Neural-network predictions for real and hypothetical materials:

At the ML-r2SCAN+rVV10 level, C20H20MnN6O10 (P-1) shows a formation energy of -0.40 eV/atom.
According to ML-r2SCAN+rVV10, C6O2N4F6 (P21/c) has a hole mass of 8.9 m_e.
According to ML-r2SCAN+rVV10 with HSE06 band edges, Cd(0001) on KCl(001) (rock salt structure) has an electron barrier of 2.77 eV.
According to ML-r2SCAN+rVV10, CuPtSbS2 (Pnma) has a formation energy of -0.37 eV/atom.
At the ML-r²SCAN level, a dilute Ti solute in Ag (I41/amd) shows a heat of solution from its element of 0.62 eV.
At the ML-r²SCAN level, Mg16SnHgSe19 (Cmc21) shows a mean lattice thermal conductivity with one isotope of each element at 300 K by the Boltzmann equation in r2SCAN of 3.17 W/(m K).
According to ML-r2SCAN+U, the RaV3O8(0 0 1) surface (P21/m) has a surface energy of 0.50 J/m2.
At the ML-HSE06 level, Sr2NiWO6 (P-3m1) shows an electronic permittivity of 4.26.
At the ML-r2SCAN+rVV10 with HSE06 band edges level, a film of Pt(001) on MgGa2O4(001) (spinel type) shows an electron barrier of 2.18 eV.
According to ML-r²SCAN, the ZrSn15S32(0001) surface (R-3m) (from the bulk band edges) has an ionization potential of 6.85 eV.
At the ML-r²SCAN level, Mg15In9Ag6Pt5 (P63/mmc) shows a plasma frequency of 3.78 eV.
According to ML-r2SCAN+rVV10, Ca3Ge2S7 (P63) has a hole mass of 2.67 m_e.
According to ML-r2SCAN with HSE06 band edges, the β-Ga2O3(100)–MoN interface (remark: this method failed a lab check) has an electron barrier of 0.48 eV.
According to ML-r²SCAN, amorphous Al0.63Ta0.29Hf0.08O1.83 (remark: a learned potential made the glass) has a static dielectric constant of 12.1.
At the ML-r²SCAN level, Si8Cu2Se (Immm) shows a formation energy of 0.01 eV/atom.
At the ML-r2SCAN+rVV10 level, amorphous SiGaOx (Si:Ga = 92:8) (remark: a learned potential made the glass) shows a Young's modulus of 66 GPa.
According to ML-r2SCAN+rVV10, a film of Ir(001) on Ti-terminated Ti3SiC2(0001) (312 MAX type) (remark: this method failed a lab check) has a work of separation of 6.54 J/m².
At the ML model of a learned potential level, amorphous Si63Mg26La11 oxynitride with 38% N shows a density of 3.31 g/cm³.
At the ML-r²SCAN level, Li6Pd5As (I422) shows a mean linear thermal expansion at 300 K of 19.9 ppm/K.
At the ML-r²SCAN level, Pt5Sb2 (C2/m) shows a formation energy of -0.25 eV/atom.
According to ML-r²SCAN, the a-ZrO2–crystalline SrAuN2 interface (remark: a learned potential made the glass; this method failed a lab check) has an effective work function of 3.87 eV.
According to ML-HSE06 with spin–orbit coupling, In0.9375Ga0.0625As0.9375P0.0625/In0.9375Ga0.0625As0.5P0.5 on InP(001) (remark: this method failed a lab check) has an electron barrier from the first layer into the second of 0.21 eV.
According to ML-r2SCAN with HSE06 band edges, the diamond(001)–VNi2Ga interface (remark: this method failed a lab check) has an electron barrier of 4.12 eV.
At the ML-r2SCAN+U+rVV10 level, SrVO3 (I4/mcm) (remark: without LO-TO splitting) shows a highest zone-center phonon of 761 cm-1.